compound & space group & theory & degree of transport spin polarisation [%] \\
\hline
monoclinic Cl$_5$Np$_2$O$_2$ & C2/m & ML-r²SCAN+U & 100 \\
monoclinic AsMn$_3$Zr$_2$ & C2/m & ML-DFT (r2SCAN) & 10 \\